ML-r2SCAN with HSE06 band edges gives antisite Si on the Mg sublattice in Cd2ZnMgSi4Sb8 (P2/m) (remark: further charges may be stable) a (0/+) donor level above the valence band of 0.40 eV.
ML-HSE06 with spin–orbit coupling predicts that an AlAs/AlAsP (87.5% P) heterostructure, pseudomorphic on GaAs0.375P0.625(001) (remark: this method failed a lab check) has an E_v(first layer) - E_v(second layer) of 0.57 eV.
ML-r2SCAN+rVV10 predicts that amorphous In57La22Al11Zn10 oxide (remark: a learned potential made the glass) has a formation energy of -2.37 eV per atom.
ML-r2SCAN+rVV10 gives monolayer PbI2 on Nb(110) an energy per unit area to separate the interface into unrelaxed slabs of 2.29 J m⁻².